Learned estimates of DFT results (not first-principles results).

Calculations on amorphous Hf$_{0.73}$Ca$_{0.27}$O$_x$N$_y$ (N/(N+O) = 0.68) with ML-r²SCAN+rVV10 (remark: a learned potential made the glass) yield a ΔE$_{form}$ of -2.3 eV atom⁻¹.
With ML-r²SCAN+rVV10, we obtain for amorphous La$_{0.62}$Hf$_{0.28}$Zr$_{0.1}$O$_{1.69}$ (remark: a learned potential made the glass) a ΔE$_{form}$ of -3.7 eV atom⁻¹.